Provenance: each value below was estimated by a machine-learned model emulating the named method, and none was calculated or measured. Some random noise has been added.

Within the ML-estimated DFT-HSE06 approximation, the binding energy (positive if they attract) (between neutral defects) for H on Si's site next to interstitial Cu in zinc-blende SiGe (F-43m, an ordered alloy) takes the value about 2.84 eV.
[ML-estimated r2SCAN+rVV10] The relaxed separation work for the Pt (111)/CeO2 (111) boundary decorated with F at 2.2 atoms per nm² (remark: this method failed a lab check: a work of adhesion's change between two substrates) is 1.15 J/m^2.
The ML-estimated DFT-r2SCAN functional places the work of adhesion (energy per area to part the interface into relaxed surfaces, leaving the impurity where the energy is lower) for Ag (111) in contact with TeO2 (101) across an interface containing 1/3 ML of P (remark: not checked against measurements) at 0.17 J/m^2.
For the Ru interstitial at the interface that Ge (111) forms with Ti2Pd (remark: an idealized interface), the bulk-to-interface segregation energy expected from ML-estimated DFT-r2SCAN is -2.3 eV.
For the interfacial work of separation (both surfaces relaxed, impurity retained by the one that binds it more strongly) of Sn (100)/MoN (0001) with O at a coverage of 0.33 ML between film and substrate (remark: this method has passed no lab check, and failed one on pairs that react), ML-estimated r2SCAN+rVV10 yields 1.4 J/m^2.
For silicon (Si) containing the Ta interstitial attached to a vacancy with one Bi on neighbouring lattice sites, the trap binding energy (last interstitial only, all species neutral, positive if trapped) at the ML-estimated DFT-HSE06 level of theory is 3.1 eV.
For the interface between Sc (0001) and B-ended HfB2 (0001) containing a sheet density of 6.7e14 B atoms per cm² (remark: not checked against measurements), the relaxed work of separation (cost per unit area of detaching the film, with the impurity on the more favourable face) at the ML-estimated DFT-r2SCAN level of theory is 3.92 J/m^2.
With exchange and correlation described by ML-estimated r2SCAN+rVV10, the work of adhesion (energy per area to part the interface into relaxed surfaces, leaving the impurity where the energy is lower) for Ti (0001) bonded to Ga-ended Ti2GaC (0001) with 5.3 atoms/nm² of B in between (remark: this method has passed no lab check, and failed one on pairs that react) is 3.4 J/m^2.
